La2MgO4 in Cmce, no. 64, Mg and La on each other's sites, charge: 0 by ML-DFT-r2SCAN → formation energy of a close antisite pair 3.11 eV
LiTaO3 in R3c, no. 161, Li and Ta on each other's sites, charge: 0 by ML-DFT-r2SCAN → formation energy of a close antisite pair 2.16 eV
AuInSn2 in Cmcm, no. 63, Sn and Au on each other's sites, charge: 0 by ML-DFT-r2SCAN → formation energy of a close antisite pair 0.72 eV
Zr3Pt in Cmcm, no. 63, Pt and Zr on each other's sites, charge: 0 by ML-DFT-r2SCAN → formation energy of a close antisite pair 2.00 eV
TlTa3O9 in Pnma, no. 62, Tl and Ta on each other's sites, charge: 0 by ML-DFT-r2SCAN → formation energy of a close antisite pair 2.25 eV
ZnGeN2 in I-42d, no. 122, Ge and Zn on each other's sites, charge: 0 by ML-DFT-r2SCAN → formation energy of a close antisite pair 1.87 eV
Li2AlZn4GaSe8 in C2, Li and Zn on each other's sites, charge: 0 by ML-DFT-r2SCAN → formation energy of a close antisite pair 0.31 eV
Ag4SiP8 in I41/a, Ag and Si on each other's sites, charge: 0 by ML-DFT-r2SCAN → formation energy of a close antisite pair 2.67 eV
Y3AuSnS7 in P63, no. 173, Sn and Y on each other's sites, charge: 0 by ML-DFT-r2SCAN → formation energy of a close antisite pair 1.61 eV
BaNiAuSn2 in P4/nmm, no. 129, Au and Ni on each other's sites, charge: 0 by ML-DFT-r2SCAN → formation energy of a close antisite pair 0.32 eV
Zn2Pd2In in P4/mbm, no. 127, In and Pd on each other's sites, charge: 0 by ML-DFT-r2SCAN → formation energy of a close antisite pair 1.25 eV
LiMg2CoOs3 in P4/mmm, no. 123, Li and Mg on each other's sites, charge: 0 by ML-DFT-r2SCAN → formation energy of a close antisite pair -0.06 eV
Ba3SrCu4 in Amm2, no. 38, Cu and Ba on each other's sites, charge: 0 by ML-DFT-r2SCAN → formation energy of a close antisite pair 2.51 eV
Mg6B7As10PRu14 in P-1, no. 2, As and Ru on each other's sites, charge: 0 by ML-DFT-r2SCAN → formation energy of a close antisite pair 3.29 eV
Mn4B3C in Pm, C and Mn on each other's sites, charge: 0 by ML-DFT-r2SCAN → formation energy of a close antisite pair 6.17 eV
NaCoVSe3 in P21/m, Na and V on each other's sites, charge: 0 by ML-DFT-r2SCAN → formation energy of a close antisite pair 1.48 eV
VBe2C2 in P-3m1, V and C on each other's sites, charge: 0 by ML-DFT-r2SCAN → formation energy of a close antisite pair 8.02 eV
Zr2CrB in P63/mmc, no. 194, Cr and Zr on each other's sites, charge: 0 by ML-DFT-r2SCAN → formation energy of a close antisite pair 1.62 eV
CaIrSi2 in Cmcm, no. 63, Ir and Si on each other's sites, charge: 0 by ML-DFT-r2SCAN → formation energy of a close antisite pair 1.27 eV
TiPt7 in Cmmm, no. 65, Pt and Ti on each other's sites, charge: 0 by ML-DFT-r2SCAN → formation energy of a close antisite pair 1.07 eV
Zr4CoCu2P4 in P6mm, no. 183, Cu and Zr on each other's sites, charge: 0 by ML-DFT-r2SCAN → formation energy of a close antisite pair 2.67 eV
B4P2Ir3W6 in P4/mmm, Ir and B on each other's sites, charge: 0 by ML-DFT-r2SCAN → formation energy of a close antisite pair 2.21 eV
TiMn2O4 in Fd-3m, no. 227, Ti and Mn on each other's sites, charge: 0 by ML-r2SCAN+U → formation energy of a close antisite pair 0.98 eV
HgMgSe2 in Pmn21, no. 31, Mg and Hg on each other's sites, charge: 0 by ML-r2SCAN+rVV10 → formation energy of a close antisite pair -0.01 eV